| compound | method | remark | electron barrier [eV] |
|---|---|---|---|
| Ta2Se contact to ZrS2 monolayer | ML-r²SCAN+rVV10 with HSE06 band edges | this method failed a lab check | 0.3 |
| NbC (100) contact to ZrS3 monolayer | ML-r²SCAN+rVV10 with HSE06 band edges | this method failed a lab check | 0.0 |
| RhTe2 contact to SnS monolayer | ML-r²SCAN+rVV10 with HSE06 band edges | this method failed a lab check | 1.5 |
| Ir (110) contact to antimonene monolayer | ML-r²SCAN+rVV10 with HSE06 band edges | this method failed a lab check | 1.0 |
| monolayer WSe2 on Ni(111) | ML-r²SCAN+rVV10 with HSE06 band edges | this method failed a lab check | 0.8 |
| Tl (0001) contact to InSe monolayer | ML-r²SCAN+rVV10 with HSE06 band edges | this method failed a lab check | 0.0 |
| monolayer arsenene on AuIn2(111) | ML-r²SCAN+rVV10 with HSE06 band edges | this method failed a lab check | 0.7 |
| Au (110) contact to GeSe monolayer | ML-r²SCAN+rVV10 with HSE06 band edges | this method failed a lab check | 0.9 |
| Sc (10-10) contact to arsenene monolayer | ML-r²SCAN+rVV10 with HSE06 band edges | this method failed a lab check | 1.4 |
| Sb (0001) contact to ZrNCl monolayer | ML-r²SCAN+rVV10 with HSE06 band edges | this method failed a lab check | 0.2 |
| monolayer Bi2Te3 on Pt3Sn(111) | ML-r²SCAN+rVV10 with HSE06 band edges | this method failed a lab check | -0.5 |
| TiN (110) contact to GaSe monolayer | ML-r²SCAN+rVV10 with HSE06 band edges | this method failed a lab check | 0.9 |
| Ti3C2Cl2 contact to h-BN monolayer | ML-r²SCAN+rVV10 with HSE06 band edges | this method failed a lab check | 3.6 |
| Td-WTe2 contact to ZrS3 monolayer | ML-r²SCAN+rVV10 with HSE06 band edges | this method failed a lab check | 0.2 |
| monolayer BiOBr on Pb(110) | ML-r²SCAN+rVV10 with HSE06 band edges | this method failed a lab check | -0.5 |
| TaN (100) contact to phosphorene monolayer | ML-r²SCAN+rVV10 with HSE06 band edges | this method failed a lab check | 0.4 |
| monolayer PdSe2 on TiC(100) | ML-r²SCAN+rVV10 with HSE06 band edges | this method failed a lab check | 0.9 |
| RuO2 (110) contact to SnO monolayer | ML-r²SCAN+rVV10 with HSE06 band edges | this method failed a lab check | 2.3 |
| ZrSiTe contact to ZrS3 monolayer | ML-r²SCAN+rVV10 with HSE06 band edges | this method failed a lab check | 0.3 |
| monolayer GeS on Mg(10-10) | ML-r²SCAN+rVV10 with HSE06 band edges | this method failed a lab check | 0.6 |
| Pt3Sn (111) contact to BiOCl monolayer | ML-r²SCAN+rVV10 with HSE06 band edges | this method failed a lab check | 0.3 |
| monolayer MoSi2N4 on As(0001) | ML-r²SCAN+rVV10 with HSE06 band edges | this method failed a lab check | 0.9 |
| monolayer MoS2 on TaN(100) | ML-r²SCAN+rVV10 with HSE06 band edges | this method failed a lab check | 0.4 |
| Ta (100) contact to arsenene monolayer | ML-r²SCAN+rVV10 with HSE06 band edges | this method failed a lab check | 1.2 |
| Cd (0001) contact to GeS monolayer | ML-r²SCAN+rVV10 with HSE06 band edges | this method failed a lab check | 0.8 |
| RhTe2 contact to GeS monolayer | ML-r²SCAN+rVV10 with HSE06 band edges | this method failed a lab check | 1.7 |
| TiC (100) contact to GaS monolayer | ML-r²SCAN+rVV10 with HSE06 band edges | this method failed a lab check | 0.7 |
| Ta2Se contact to HfS2 monolayer | ML-r²SCAN+rVV10 with HSE06 band edges | this method failed a lab check | 0.2 |
| monolayer α-In2Se3 (octahedral In down) on TaSe2 | ML-r²SCAN+rVV10 with HSE06 band edges | this method failed a lab check | 0.3 |
| monolayer BiOCl on Ir(110) | ML-r²SCAN+rVV10 with HSE06 band edges | this method failed a lab check | -0.2 |
| CuZn (110) contact to BiOBr monolayer | ML-r²SCAN+rVV10 with HSE06 band edges | this method failed a lab check | -0.2 |